- CsTlRuO$_{4}$ (P$\bar{1}$): ML-r2SCAN+rVV10 electron effective mass m* 13.6 m_e